formula & symmetry & theory & ε_2^inter(1 eV) \\
\hline
ScVGe4 & F-43m & ML-r²SCAN & 34.3 \\
Sr2Sn3Pd2 & P2 & ML-r²SCAN & 29.5 \\
FeAu2Zn6 & C2/m & ML-r²SCAN & 46.0 \\
B2 ScAu & - & ML-r²SCAN & 10.6 \\
La2MgAu3Sn4 & P-4m2 & ML-r²SCAN & 26.1 \\
Sc3C & R-3c & ML-r²SCAN & 19.0 \\
Mg3AgGa2 & P4/mmm & ML-r²SCAN & 37.3 \\
Ca3LaB11Mo3Ru & Pn-3 & ML-r²SCAN & 30.2 \\